Rough figures, taken from calculations and perturbed at random

## C (Fd-3m), Si on C's site next to Si on C's site
approximate HSE06 hybrid DFT results
binding energy (positive if they attract) (between neutral defects): -2.77 eV

## GaN, (Li_i + C_N) complex
approximate HSE06 hybrid DFT results
binding energy (positive if they attract) (between neutral defects): 2.92 eV

## cubic Y2O3, (H_i + N_O) complex
approximate HSE06 hybrid DFT results
binding energy (positive if they attract) (N_O(+3) + H_i(+1) → N_O–H_i(+4)): -0.47 eV

## InGaZnO4 (P2/m), Ga on Zn's site next to Hf on In's site, an ordered alloy
approximate HSE06 hybrid DFT results
binding energy (positive if they attract) (Fermi level at the valence band's top): -0.44 eV

## ordered Hf0.5Zr0.5O2 (Pc), (N_O + La_Hf) complex, an ordered alloy
approximate HSE06 hybrid DFT results
binding energy (positive if they attract) (Fermi level at mid-gap): -0.23 eV

## monoclinic HfO2 (P21/c), (Ta_Hf + La_Hf) complex
approximate HSE06 hybrid DFT results
binding energy (positive if they attract) (La_Hf(0) + Ta_Hf(+1) → La_Hf–Ta_Hf(+1)): -0.2 eV

## low quartz (SiO2), (Sn_Si + B_Si) complex
approximate HSE06 hybrid DFT results
binding energy (positive if they attract) (between neutral defects): 0.27 eV

## monoclinic ZrO2 (P21/c), Al on Zr's site next to Ge on Zr's site
approximate HSE06 hybrid DFT results
binding energy (positive if they attract) (between neutral defects): 0.38 eV

## Ga2O3 (C2/m), Y migration by the vacancy mechanism, β-phase, on Ga's site, paired with a vacancy of Ga, charge -3
approximate r2SCAN meta-GGA results
remark: r2SCAN's barrier changed by +0.34 eV from the smaller supercell to the larger, so it may not be converged in the cell's size; In r2SCAN a form with the empty site further from the guest, or the host further rearranged, lies up to 0.2 eV below the lowest compact form
migration barrier (along [0 1 0]): 1.81 eV

## alpha-Al2O3, (Va_O + C_Al) complex
approximate HSE06 hybrid DFT results
remark: C_Al–v_O(-2) can rearrange into a lower defect; C_Al–v_O(-4) can rearrange into a lower defect; C_Al–v_O(-4) may not be converged; C_Al–v_O can rearrange into a lower defect; the host may rearrange around C_Al–v_O(-4)
transition level below conduction band (-2/-4): 1.25 eV

## GaP, (Si_Ga + O_P) complex
approximate HSE06 hybrid DFT results
remark: O_P–Si_Ga(-2) has rearranged away from the named sites
binding energy (positive if they attract) (O_P(-1) + Si_Ga(+1) + 2 e⁻ → O_P–Si_Ga(-2)): 1.22 eV

## hexagonal BN, migration of the Mn interstitial, neutral, unpaired electrons: 3
approximate r2SCAN meta-GGA results
migration barrier (within the (0 0 1) plane): 0.5 eV